Properties predicted by machine learning for real and hypothetical materials:

| compound | symmetry | method | interband ε2 (3 eV) |
|---|---|---|---|
| tetragonal BaY2WTe6 | P42/mcm | ML-r2SCAN | 8 |
| Ca2Mn4Zn3Pt | C2/m | ML-r2SCAN | 9 |
| tetragonal MgFe3Pd12 | P4/mmm | ML-r2SCAN | 12 |
| monoclinic La4Ga2Sn5 | C2/m | ML-r2SCAN | 16 |
| La4YCo4B6 | Fddd | ML-r2SCAN | 13 |
| cubic Ti6Co16Si7 | Fm-3m | ML-r2SCAN | 17 |
| cubic CaZrAgSn | F-43m | ML-r2SCAN | 13 |
| orthorhombic MgIn2GaRh5W | Pbam | ML-r2SCAN | 17 |
| tetragonal ZrTi2SnC | P4/mmm | ML-r2SCAN | 16 |
| tetragonal BaNi2Zn2 | I4/mmm | ML-r2SCAN | 10 |
| orthorhombic Sc2NiAs | Cmcm | ML-r²SCAN+rVV10 | 12 |
| MnAu3 | I4/mmm | ML-r2SCAN | 11 |